Machine-learning estimates, not calculations

| Formula | Symmetry | Case | Method | Remark | Result |
|---|---|---|---|---|---|
| monoclinic HfO2 | P21/c | Ca on Hf's site next to Na on Hf's site | estimated HSE06 | - | Eb (positive = bound) for Fermi level in the middle of the gap -1.16 eV |
| GaN | - | V_Ga-V_Ga pair | surrogate HSE06 | shallow levels aren't counted | transition level ε(1+/0) measured down from the CBM 2.7 eV |